Estimates from a network trained on simulations (not simulated directly)

## SnAuTi in F-43m, Al atom occupying a Sn lattice site (Al_Sn)
ML-HSE06 results
remark: further charges may be stable
(0/1-) level relative to the valence band maximum: 0.11 eV

## aluminum hafnium lanthanum oxynitride glass (Hf/(Al+Hf+La) = 0.35, La/(Al+Hf+La) = 0.26, N/(N+O) = 0.5)
ML-r²SCAN results
remark: a learned potential made the glass
static k value: 19.3

## TlCuI₄ in P-42c
ML-r²SCAN results
optical dielectric constant calculated with r2SCAN: 6.89

## YScO2(O2) in P-1
ML-PBEsol+U results
remark: without LO-TO splitting
highest phonon wavenumber at q = 0 (without LO–TO splitting): 913 cm⁻¹

## Ga₀.₇₅In₀.₂₅Sb/In₀.₉₃₇₅Ga₀.₀₆₂₅As₀.₂₅P₀.₇₅ heterostructure on a (001) InP substrate
ML-HSE06 + SOC results
remark: this method failed a lab check
VBO (first layer − the second layer): 1.23 eV

## Sc₀.₇Er₀.₃O₁.₅/Si
ML-r²SCAN with hybrid band edges results
remark: a learned potential made the glass; this method failed a lab check; 4f levels left out
electron injection barrier: 1.65 eV

## BaB₅O₇F₃ in Cmc2₁, Sn atom occupying a B lattice site (Sn_B)
ML-HSE06 results
remark: further charges may be stable
(0/1-) level relative to the valence band maximum: 4.57 eV

## TiFr₂Br₆(110) surface in Fm-3m, from the bulk band edges
ML-HSE06 results
ionisation energy: 7.15 eV

## In0.1875Ga0.8125P/GaAs0.6875P0.3125 on GaAs(001)
ML-HSE06 + SOC results
remark: this method failed a lab check
VBO (first layer − the second layer): -0.27 eV

## In₀.₀₆₂₅Ga₀.₉₃₇₅As₀.₈₁₂₅P₀.₁₈₇₅/Ga₀.₆₂₅Al₀.₃₇₅As heterostructure on a (001) GaP substrate
ML-HSE06 + SOC results
remark: this method failed a lab check
VBO (first layer − the second layer): 0.15 eV

## amorphous In63Mg15Ga12Zn10 oxide
ML-r²SCAN+rVV10 results
remark: a learned potential made the glass
ΔE_form: -1.92 eV per atom

## Ti₃GeO₈ in Cmmm
ML-r²SCAN results
average electron effective mass: 0.94 m_e

## amorphous SiO2/HfO2 with an oxide layer of 75% Mg and 25% Th
ML-r²SCAN results
remark: a learned potential made the glass; this method failed a lab check; the HfO2 is largely crystalline
Vth change: -0.344 V

## YAl₂BPt₃Rh₁₅ in P4/mmm
ML-r²SCAN results
intrinsic resistivity at 300 K: 27.3 μΩ cm

## Bi (0001) bonded to CaCO₃ (10−14) (calcite structure)
ML-r²SCAN+rVV10 results
remark: this method failed a lab check
ideal work of separation (W_sep): 0.26 J/m²

## Zn₂Au₄La₃(010) surface in C2/m
ML-r²SCAN results
surface energy γ: 1.07 J/m²